Output of a DFT surrogate for known or invented materials (not calculations).

[ML-DFT (r2SCAN)] Co3TiAs4 in P3m1: −ε′/ε″ (633 nm) = 0.02